Predictions of a model fitted to DFT (not calculations).

When rhombohedral Cs₆Ca₅I₃Br₄F₉ (R3c) is calculated with ML-r2SCAN+rVV10 (remark: without LO-TO splitting), the highest zone-center phonon is 396 cm-1.

When GdB2C (Pmma) is calculated with ML-r2SCAN meta-GGA (remark: without LO-TO splitting), the highest zone-center phonon is 1407 cm-1.

When trigonal K₁₅RbLi₃SnAs₇ (P31m) is calculated with ML-r2SCAN+rVV10 (remark: without LO-TO splitting), the highest zone-center phonon is 336 cm-1.

When monoclinic Ba₈Co₈O₂₁ (Pm) is calculated with ML-r2SCAN+U (remark: without LO-TO splitting), the highest zone-center phonon is 709 cm-1.

When triclinic C₁₀H₁₂Gd₂O₁₄ (P1̄) is calculated with ML-r2SCAN+rVV10 (remark: without LO-TO splitting), the highest zone-center phonon is 3565 cm-1.

We ran ML-r2SCAN+rVV10 on rhombohedral Sb₂Te₂S (R3m) (remark: without LO-TO splitting) and found that its highest zone-center phonon is 230 cm-1.

We ran ML-HSE06 hybrid DFT on rhombohedral PbSi₃O₇ (R3̄m) (remark: without LO-TO splitting) and found that its highest zone-center phonon is 1101 cm-1.

We ran ML-r2SCAN meta-GGA on monoclinic Ba₂ZrSn₂S₂O₁₂ (P2₁) (remark: without LO-TO splitting) and found that its highest zone-center phonon is 1101 cm-1.

When tetragonal NaYbZr₃Mo₂O₁₄ (I4̄) is calculated with ML-r2SCAN meta-GGA (remark: without LO-TO splitting), the highest zone-center phonon is 877 cm-1.

We ran ML-r2SCAN meta-GGA on triclinic PbBiTaO₆ (P1̄) (remark: without LO-TO splitting) and found that its highest zone-center phonon is 764 cm-1.

We ran ML-r2SCAN meta-GGA on monoclinic BiRhTeO₆ (P2₁) (remark: without LO-TO splitting) and found that its highest zone-center phonon is 704 cm-1.

When monoclinic Na₃TiTaSi₃O₁₂ (Cc) is calculated with ML-HSE06 hybrid DFT (remark: without LO-TO splitting), the highest zone-center phonon is 1143 cm-1.

We ran ML-r2SCAN+rVV10 on rhombohedral ZnH₆PbO₆ (R32) (remark: without LO-TO splitting) and found that its highest zone-center phonon is 3482 cm-1.

When monoclinic NaGaTeO₅ (C2/c) is calculated with ML-r2SCANh (remark: without LO-TO splitting), the highest zone-center phonon is 869 cm-1.

When Al5Ga4FeO15 (R3m) is calculated with ML-HSE06 hybrid DFT (remark: without LO-TO splitting), the highest zone-center phonon is 832 cm-1.

We ran ML-r2SCAN+rVV10 on orthorhombic Ba₂GdInSe₅ (Fdd2) (remark: without LO-TO splitting) and found that its highest zone-center phonon is 235 cm-1.

When hexagonal EuAgSb (P6₃/mmc) is calculated with ML-r2SCAN+rVV10 (remark: without LO-TO splitting), the highest zone-center phonon is 156 cm-1.

When triclinic Bi₂MnGaO₆ (P1) is calculated with ML-r2SCAN+U (remark: without LO-TO splitting), the highest zone-center phonon is 665 cm-1.

We ran ML-r2SCAN+rVV10 on monoclinic NOF (P2₁) (remark: without LO-TO splitting) and found that its highest zone-center phonon is 1889 cm-1.

We ran ML-r2SCAN+rVV10 on PtC3NH4I (Cc) (remark: without LO-TO splitting) and found that its highest zone-center phonon is 3406 cm-1.

When BeZn4Cd3As16 (Cmcm) is calculated with ML-r2SCANh (remark: without LO-TO splitting), the highest zone-center phonon is 436 cm-1.

We ran ML-r2SCANh on Sc2GaN3 (P1) (remark: without LO-TO splitting) and found that its highest zone-center phonon is 725 cm-1.

When Ba3SrI2N2 (P1) is calculated with ML-r2SCAN meta-GGA (remark: without LO-TO splitting), the highest zone-center phonon is 437 cm-1.

When orthorhombic CdAl₂S₄ (Pnma) is calculated with ML-HSEsol (remark: without LO-TO splitting), the highest zone-center phonon is 497 cm-1.

When monoclinic RaSrSiO₄ (P2₁/c) is calculated with ML-r2SCAN meta-GGA (remark: without LO-TO splitting), the highest zone-center phonon is 945 cm-1.

When orthorhombic Sr₄TiRuS₈ (Cmmm) is calculated with ML-r2SCAN meta-GGA (remark: without LO-TO splitting), the highest zone-center phonon is 425 cm-1.

When orthorhombic NiGaMoO₄ (Imma) is calculated with ML-r2SCAN+U (remark: without LO-TO splitting), the highest zone-center phonon is 688 cm-1.

We ran ML-r2SCAN0 on monoclinic HoGeF₇ (P2₁/c) (remark: without LO-TO splitting) and found that its highest zone-center phonon is 719 cm-1.

We ran ML-r2SCAN+rVV10 on tetragonal Ta₂Ni₂PbSe₄S₇ (I4/mmm) (remark: without LO-TO splitting) and found that its highest zone-center phonon is 436 cm-1.

We ran ML-r2SCAN meta-GGA on Sc17O21N3 (P1) (remark: without LO-TO splitting) and found that its highest zone-center phonon is 723 cm-1.

We ran ML-r2SCAN+rVV10 on monoclinic TlCa₂Cl₅ (P2₁/c) (remark: without LO-TO splitting) and found that its highest zone-center phonon is 264 cm-1.

When monoclinic NaTlP₂S₇ (C2) is calculated with ML-r2SCAN meta-GGA (remark: without LO-TO splitting), the highest zone-center phonon is 607 cm-1.